# Approximate values from a learned model (not simulated directly)

HgGaPSe in Pmn21, No. 31 / ML-HSE06 / predicted bandgap 1.04 eV